Formula, Space group, Method, Remark, Result
Na4MgP2, R-3m, ML-r²SCAN+rVV10, -, highest longitudinal phonon frequency at gamma 395 cm-1
amorphous Zr0.69Ba0.16B0.15O1.373N0.261, -, ML-r²SCAN with HSE06's shift, a learned potential made the glass; this method failed a lab check, refractive index at 633 nm 2.139
KTi4MnAlZn12Cr, Imm2, ML-r2SCAN meta-GGA, -, size of the spin polarisation at Fermi level 1.2 %
PtRhIr3, R-3m, ML-r²SCAN+rVV10, -, absorption of a small sphere in water (700 to 1350 nm) 1.55 μm²/μm³